Estimated by a model fitted to DFT

| compound | space group | case | theory | remark | (-1/-2) charge transition level above the VBM [eV] |
|---|---|---|---|---|---|
| monoclinic HfO2 | P21/c | In on Hf's site next to interstitial Co | estimated DFT-HSE06 | shallow levels aren't counted | 5.2 |